Estimated by a model fitted to DFT

| Formula | Symmetry | Case | Method | Remark | Result |
|---|---|---|---|---|---|
| HfZrO4 | Pc | Si on Hf's site next to Zn on Zr's site, an ordered alloy | ML-HSE06 | shallow levels aren't counted | trap level Et − Ev (0/-1) 1.27 eV |
| diamond-cubic Ge | - | fluorine–potassium complex (F_Ge–K_i) | ML-predicted HSE06 | shallow levels aren't counted | trap level Et − Ev (0/-1) 0.73 eV |
| c-In2O3 | - | sulfur–sodium complex (S_O–Na_i) | estimated HSE06 | - | complex binding energy (positive means attraction) for EF = Ev + Eg/2 -0.41 eV |
| 4H-SiC | P63mc | cobalt hopping between interstitial positions, q=+2 | ML-r2SCAN | - | migration barrier 2.46 eV |
| HfO2 | Pca21 | B on Hf's site next to interstitial O | ML-predicted HSE06 | - | complex binding energy (positive means attraction) for B_Hf (q = -1) + O_i (q = -2) -> (B_Hf–O_i) (q = -3) 0.6 eV |
| cubic Y2O3 | Ia-3 | boron–hydrogen complex (B_Y–H_i) | ML-estimated HSE06 | - | complex binding energy (positive means attraction) for neutral defects 1.55 eV |
| anatase TiO2 | I41/amd | substitutional gallium impurity at the titanium site next to vanadium in an interstitial position | ML-predicted HSE06 | - | complex binding energy (positive means attraction) for Ga_Ti (q = -1) + vanadium_i (q = +1) -> (Ga_Ti–vanadium_i) (q = 0) 0.35 eV |
| diamond-cubic Si | Fd-3m | migration of the In_Si–V_Si pair, q=+1 | estimated HSE06 | - | migration barrier 2.19 eV |
| rutile SnO2 | P42/mnm | Sc on Sn's site next to Si on O's site | ML-HSE06 | shallow levels aren't counted | trap level Et − Ev (+1/0) 2.77 eV |
| tetragonal ZrO2 | P42/nmc | copper hopping between interstitial positions, q=0 | surrogate r2SCAN | - | migration barrier 1.44 eV |
| β-Si3N4 | - | aluminum–chromium complex (Al_Si–Cr_i) | surrogate HSE06 | - | complex binding energy (positive means attraction) for Al_Si (q = -1) + Cr_i (q = 0) -> (Al_Si–Cr_i) (q = -1) 0.23 eV |
| rutile GeO2 | - | cadmium–sodium complex (Cd_Ge–Na_i) | ML-HSE06 | - | complex binding energy (positive means attraction) for neutral defects 3.62 eV |